* LiCl [Fm3̄m, No. 225]: ML-r2SCAN+rVV10 heat of formation -2.12 eV atom⁻¹